Surrogate-model predictions for real and hypothetical materials (not simulated directly):

Calculations on monoclinic BaAgZnO3 (C2/m, no. 12) with ML-DFT-r2SCAN yield a formation energy of -1.5 eV/atom. Calculations on a GaP0.0625As0.9375/Mg0.875Zn0.125S heterostructure on Al0.3125Ga0.6875P(001) with ML-HSE06 + spin-orbit coupling (remark: this method failed a lab check) yield a conduction-band offset (Zn0.125Mg0.875S minus GaAs0.9375P0.0625) of 0.1 eV. Calculations on TmNiIn (F-43m) with ML-DFT-r2SCAN (remark: without LO-TO splitting) yield a top zone-centre optical mode of 167 cm^-1. With an ML model of the study of adsorption in HSE06+D4 (starting from r²SCAN+rVV10's structures), we obtain for the (201) surface of UCu4Si2 (Cmmm) an E_ads(S) from HSE06+D4 of -2.3 eV. With ML-r²SCAN+rVV10, we obtain for (TiO2)0.89(BaO)0.11 glass (remark: a learned potential made the glass) a Young modulus of 107 GPa. With ML-r²SCAN+rVV10 with HSE06 band edges, we obtain for a MoSi2(001) contact on Cu2CdSiSe4(110) (remark: this method failed a lab check) an E_c − E_F at the interface of 0.5 eV. With ML-DFT-r2SCAN, we obtain for (TeO2)0.925(In2O3)0.075 glass (remark: a learned potential made the glass) a static relative permittivity of 21. Calculations on the (100) surface plane of triclinic Ba2Ce2As2O5 (P-1, no. 2) with ML-DFT-r2SCAN yield a specific surface energy of 0.5 J/m^2. With ML-DFT-r2SCAN, we obtain for Nb3Al on a-Al2O3 (remark: a learned potential made the glass; this method failed a lab check) a Φ_m,eff of 3.8 eV. With ML-DFT-HSE06, we obtain for monoclinic Ca2ZnCdSe2S2 (P21, no. 4) an estimated energy band gap of 3.0 eV. Calculations on tetragonal Rb2PbBr2Cl2 (I4/mmm, no. 139) with ML-r²SCAN+rVV10 yield an effective mass of electrons of 0.4 mₑ. With ML-DFT-r2SCAN, we obtain for BaSi2Ge3F18 (P-3) a high-frequency dielectric constant of 2.2. With ML-r²SCAN+rVV10 with HSE06 band edges, we obtain for Rh(001) bonded to β-NaFeO2-structured LiGaO2(100) an E_c − E_F at the interface of 2.0 eV. Calculations on a neutral tantalum monovacancy in cubic Ta2Os6B (Fm-3m, no. 225) (Ta-rich) with ML-DFT-r2SCAN yield a formation energy E_f of 4.8 eV. With ML-r²SCAN and r²SCAN+rVV10, we obtain for monoclinic Tl3Sb2AsTe6 (C2/m, no. 12) a static dielectric constant of 134. With ML-r²SCAN+rVV10, we obtain for BaCeAgS3 (Cmcm) an effective mass of electrons of 1.2 mₑ. With ML-HSE06 + spin-orbit coupling, we obtain for a Zn0.875Mg0.125O/GaN heterostructure on Al0.1875Ga0.8125N(0001) (remark: this method failed a lab check) a conduction-band offset (GaN minus Mg0.125Zn0.875O) of 0.2 eV. Calculations on the (221) surface of W3Ir (Pm-3n) with ML-DFT (LDA) yield a specific surface energy of 3.6 J/m^2. Calculations on TlPbPS4 (Cmcm) with ML-DFT-HSE06 yield an estimated energy band gap of 2.0 eV. Calculations on Ar(110) on CaMg2As2(10-11) with ML-r²SCAN+rVV10 with HSE06 band edges yield a valence-band offset (Ar minus CaMg2As2) of -7.2 eV. With ML-DFT-r2SCAN, we obtain for amorphous La43Si42Al15 oxide (remark: a learned potential made the glass) an estimated electronic gap counting tail states of 4.5 eV. Calculations on monoclinic KGa3Cl8 (C2/m, no. 12) with ML-r²SCAN+rVV10 yield an estimated energy band gap of 4.2 eV. Calculations on the Ba2PbO4(001)/CuGaS2(101) interface with ML-r²SCAN+rVV10 (remark: this method failed a lab check) yield a work per unit area to separate the interface into two free surfaces of 0.8 J/m^2. With ML-r²SCAN+rVV10, we obtain for Mn2ZnGeTe2S2 (C2) a formation energy of -0.6 eV/atom. With ML-r²SCAN+rVV10, we obtain for amorphous Ta63Bi19Ir18 oxide (remark: a learned potential made the glass) a Young modulus of 81 GPa. With ML-DFT-r2SCAN, we obtain for the (111) surface plane of tetragonal Pt2RhAl (P4/mmm, no. 123) a r²SCAN adsorption energy of H of -0.7 eV. With ML-DFT-r2SCAN, we obtain for La3Mg on a-SiO2 (remark: a learned potential made the glass; this method failed a lab check) a Φ_m,eff of 3.2 eV. Calculations on monoclinic AgCdScS3 (P21/m, no. 11) with ML-DFT-r2SCAN yield an estimated energy band gap of 1.5 eV. With ML-DFT-r2SCAN, we obtain for rhombohedral Ca7ZnPd5Pb7 (R3m, no. 160) an estimated energy band gap of 0.0 eV. With an ML model of the study of adsorption in HSE06+D4 (starting from r²SCAN's structures), we obtain for the (0001) surface plane of rhombohedral Ti3Al3C2 (R-3m, no. 166) an E_ads(O) from HSE06+D4 of -1.6 eV. Calculations on Cs3Co(NO2)6 (Fm-3) with ML-r²SCAN+U (remark: without LO-TO splitting) yield a top zone-centre optical mode of 1462 cm^-1. With ML-r²SCAN+rVV10, we obtain for the Mo2C(101)/TiTe2(0001) interface (remark: this method failed a lab check) a work per unit area to separate the interface into two free surfaces of 1.8 J/m^2.